Estimates, from a fitted model

compound | ML-estimated cell parameter c [Å]
hexagonal Au3 Ge10 Nd16 (P-62m) = 6.40
tetragonal Cr2 Sn1 (I4/mmm) = 7.24
tetragonal Ba2Mn0.23Pd0.77Ag1.854Se2O2 (I4/mmm) = 20.05
hexagonal Er1 Ru6 Si4 (P-6m2) = 4.781
K3DyV2S8 (P-3m1) = 9.88
K3CrF7 (P4/mbm) = 5.57
hexagonal Cr1 F4 O1 (P63/m) = 7.03
tetragonal Er2 N4 Ti3 (P41212) = 12.89